Task: estimate the ML-HSE06 with spin–orbit coupling result for Al0.5In0.5As/GaSb0.6875As0.3125, coherently strained to (001)-oriented InP (remark: this method failed a lab check).
Answer: CBO (GaAs0.3125Sb0.6875 − In0.5Al0.5As) 0.09 eV

Task: estimate the ML-r²SCAN, from the Fermi surface result for Cs3Rh2O6 (space group R-3).
Answer: mean free-carrier plasma frequency ω_pl 0.83 eV

Task: estimate the ML-r2SCAN result for the amorphous SiO2/HfO2 interface modified by an oxide layer of 75 at.% Sn and 25 at.% Ta on a cation basis (remark: a learned potential made the glass; this method failed a lab check; the HfO2 is largely crystalline).
Answer: threshold voltage shift -0.092 V

Task: estimate the ML-r²SCAN+rVV10 result for Zn(0001) on Sn-ended CaSnO3(010) (orthorhombic perovskite structure) (remark: this method failed a lab check).
Answer: interfacial work of separation 1.08 J/m2

Q: What does ML-r2SCAN give for Ga11 La1 O20 Sr2 (space group Cm) (at 300 K)?
A: The lattice thermal conductivity without isotope scattering is 1.42 W/(m K).

Task: estimate the ML-r²SCAN+rVV10 with HSE06 band edges result for a S vacancy (VS) in S2 Si1 (space group Ibam) (remark: further charges may be stable).
Answer: acceptor ionization energy (0/−1) 3.63 eV

Task: estimate the ML-r²SCAN+rVV10 result for Ca1 In2 Nb1 Rb1 Se9 (space group P21/c).
Answer: m_e* 1.76 m₀

Q: What does ML-r2SCAN give for crystalline NbTaC2/a-ZrO2, with 2 O/nm² at the interface (remark: a learned potential made the glass; this method failed a lab check)?
A: The gate electrode EWF is 4.58 eV.

Task: estimate the ML-r²SCAN with HSE06 band edges result for GaN(0001) with an IrSi overlayer (remark: this method failed a lab check).
Answer: n-SBH 1.00 eV

Task: estimate the ML-r²SCAN+rVV10 result for the As2 In2 S1 Zn1(11-20) surface (space group P3m1).
Answer: ionization potential 5.24 eV

Q: What does ML-r²SCAN+rVV10 give for a neutral Se vacancy (VSe) in Rb1 Se2 Y1 (space group P63/mmc) (Se-rich)?
A: The energy of formation is 5.08 eV.

Q: What does ML-HSE06 with spin–orbit coupling give for In0.6875Ga0.3125As0.75P0.25/In0.4375Al0.1875Ga0.375As0.875P0.125, coherently strained to (001)-oriented GaAs0.3125Sb0.6875 (remark: this method failed a lab check)?
A: The VBO (In0.6875Ga0.3125As0.75P0.25 − In0.4375Al0.1875Ga0.375As0.875P0.125) is -0.01 eV.

Q: What does an ML model of a dielectric-dependent hybrid with spin–orbit coupling give for PbHf0.75Zr0.25O3/SrSn0.75Zr0.25O3, coherently strained to (001)-oriented Sr0.5Pb0.5Hf0.75Ge0.25O3 (remark: this method failed a lab check)?
A: The CBO (SrZr0.25Sn0.75O3 − PbZr0.25Hf0.75O3) is 0.67 eV.

Q: What does ML-r2SCAN give for Ta2WRe (space group P21/m)?
A: The bulk modulus K is 277 GPa.

Task: estimate the ML-HSE06 result for O8 Se2 Tc1 (space group P-31m).
Answer: predicted electronic band gap 3.12 eV

Q: What does ML-HSE06 give for O3 Re1 Sr1 (space group C2221)?
A: The high-frequency dielectric constant ε_∞ is 6.00.